ML-r2SCAN+rVV10 gives the MoSi2(110)–1L-Bi2Se3 interface a rigid work of separation of 1.21 J/m2. ML-r2SCAN+rVV10 gives the Sn(100)–1L-MoSi2N4 interface a rigid work of separation of 0.32 J/m2. ML-r2SCAN+rVV10 gives the NbSe2–1L-MoSi2N4 interface a rigid work of separation of 0.30 J/m2. ML-r2SCAN+rVV10 gives the Cd(0001)–1L-BiOCl interface a rigid work of separation of 0.31 J/m2. ML-r2SCAN+rVV10 gives the Ti(0001)–1L-α-In2Se3 (tetrahedral In down) interface a rigid work of separation of 6.12 J/m2. ML-r2SCAN+rVV10 predicts that the Ni(100)–1L-α-In2Se3 (octahedral In down) interface has a rigid work of separation of 4.27 J/m2. ML-r2SCAN+rVV10 predicts that the Mg(0001)–1L-α-In2Se3 (octahedral In down) interface has a rigid work of separation of 3.43 J/m2. ML-r2SCAN+rVV10 predicts that the ZrSiSe–1L-PbI2 interface has a rigid work of separation of 0.21 J/m2.